Estimated by a model fitted to DFT

1. antimony trisulfide (101) [Pnma] deposited on lithium bromide (100) [Fm-3m]: estimated r2SCAN+rVV10 separation work 0.21 J m-2
2. Pm-3m HoTl(110) on Pmn21 WTe2(001): estimated r2SCAN+rVV10 separation work 0.94 J m-2
3. P-3m1 SiTe2(0001) on Pm-3m LaPd3(110): estimated r2SCAN+rVV10 separation work 1.88 J m-2
4. tantalum nitride (10-10) [P-6m2] deposited on tungsten(110) [Im-3m]: estimated r2SCAN+rVV10 separation work 3.46 J m-2
5. tungsten disilicide (001) [I4/mmm] deposited on palladium(111) [Fm-3m]: estimated r2SCAN+rVV10 separation work 4.9 J m-2
6. iridium(111) [Fm-3m] deposited on hafnium pentatelluride (010) [Cmcm]: estimated r2SCAN+rVV10 separation work 1.14 J m-2
7. lanthanum(111) [Fm-3m] deposited on silver gallium telluride (103) [I-42d]: estimated r2SCAN+rVV10 (remark: this method failed a lab check: work of separation) separation work 2.22 J m-2
8. Fd-3m YNi2(100) on P63/mmc V2AlC(0001): estimated r2SCAN+rVV10 separation work 4.12 J m-2
9. bismuth(0001) [R-3m] deposited on potassium(100) [Im-3m]: estimated r2SCAN+rVV10 separation work 0.6 J m-2
10. SrHg(100) [Pm-3m] deposited on platinum monogermanide (001) [Pnma]: estimated r2SCAN+rVV10 separation work 2.06 J m-2
11. I4/mmm NbGa3(001) on Fm-3m Ni(111): estimated r2SCAN+rVV10 separation work 3.86 J m-2
12. lanthanum hexaboride (111) [Pm-3m] deposited on rhenium(0001) [P63/mmc]: estimated r2SCAN+rVV10 separation work 3.31 J m-2